Machine-learning estimates, not calculations

Crystal; Functional; Remark; Ideal work of separation [J m⁻²]
Cu3Al (100) deposited on YNi2 (111); ML-r2SCAN+rVV10; -; 3.23
Fm-3m Pt(100) on R-3c AlF3(11-20); ML-r2SCAN+rVV10; this method failed a lab check: work of separation; 0.35
BaNiO3 (11-20) deposited on SrCaGe (100); ML-r2SCAN+rVV10; -; 1.89
FeGa3 (101) deposited on LiOH (001); ML-r2SCAN+rVV10; -; 0.36
RuB2 (210) (ruthenium diboride structure) with a Ni (111) overlayer; ML-r2SCAN+rVV10; this method has passed no lab check, and failed one on pairs that react; 4.03
Hf5Al3N (0001) deposited on ZrGe (001); ML-r2SCAN+rVV10; -; 3.23
YZn (110) deposited on Mo3B2 (201); ML-r2SCAN+rVV10; -; 3.6
InS (010) deposited on Li3Sb (111); ML-r2SCAN+rVV10; -; 0.93